crystal & symmetry & functional & density [g/cm³] \\
\hline
ZrRu3O8 & P-4m2 & ML-r²SCAN & 6.55 \\
TiGa10Sr3O20 & C2/m & ML-r²SCAN & 5.07 \\
KCrO4 & Fdd2 & ML-GGA-PBEsol & 2.62 \\
Cu6AlTi6Ge5 & Amm2 & ML-r²SCAN & 6.81 \\
Ti12Ni7CaO32 & Cm & ML-HSE06+D3 & 4.52 \\
Cu5Au6Ta & Cmmm & ML-r²SCAN & 15.4 \\
Y12Ga2GePt9 & Pm & ML-r²SCAN & 9.3 \\
TaC2H6SeCl5 & Cmc21 & ML-r2SCAN+rVV10 & 2.97 \\
Zn6PdNiLa2 & Fm-3m & ML-r²SCAN & 7.16 \\
BaAu2Ge2 & I4/mmm & ML-r²SCAN & 9.9 \\
CoPa2O6 & P-31m & ML-r2SCAN+rVV10 & 8.60 \\
Ca4MnAg7Au16 & I4/mmm & ML-r²SCAN & 12.7 \\
YZrSiO8P & I-4m2 & ML-r²SCAN & 4.42 \\
Ni4La3Ge4 & I-43m & ML-r²SCAN & 7.47 \\
Hg2CdSe2S & Cc & ML-r2SCAN+rVV10 & 7.13 \\
MgPdP & I41md & ML-r²SCAN & 5.34 \\